# Surrogate-model predictions for known or invented materials (not first-principles results)

Q: What does ML-PBEsol+SOC give for PdSb (space group P63/mmc)?
A: The electron-phonon resistivity at 300 K is 15 μΩ-cm.

Task: estimate the ML-r²SCAN result for NiPd6Cu (space group P4/mmm).
Answer: electron-phonon resistivity at 300 K 9 μΩ-cm

Task: estimate the ML-r²SCAN result for Zn3Tm (space group Pnma, no. 62).
Answer: electron-phonon resistivity at 300 K 30 μΩ-cm

Q: What does ML-r²SCAN give for NiV7 (space group Pbam, no. 55)?
A: The electron-phonon resistivity at 300 K is 38 μΩ-cm.